crystal	space group	method	E_b (electron polaron) [meV]
SrHgMgAs2	Cmc21	ML-r2SCAN+rVV10 and r2SCAN	6